Estimates, from a fitted model

For each compound: ML-estimated energy gap [eV]; ML-estimated volume modulus [GPa]
Sc5.52Fe0.48WO12: 2.93 184
GeHg3ClO4: 2.75 75
monoclinic ZrCl2.8F1.2 (P2/c, #13): 4.97 17.0
SnB12: 1.66 187
CdICl: 4.20 20.1
rhombohedral Al0.92Ga0.08H3 (R-3c, #167): 3.93 38.2
P1.6Cl0.4O5: 5.49 21.3
Ca0.12Sr1.88ZnWO6: 3.64 142
monoclinic S0.2Cr0.8O3 (P21/c, #14): 2.05 18.1
HgS0.99O0.01: 1.93 22.4
hexagonal Mg0.93Zn1.962Mn0.06Ga0.048O3 (P63mc, #186): 3.76 136
Zn3Ta3NdO12: 4.04 162
Ge0.3Sn0.7Bi2Te4: 0.19 34.8
TlEu3Li3PO9: 2.93 102
CuGa0.71In0.29Te2: 1.19 47.7
Na2Zn(PtSe3)2: 1.25 39.9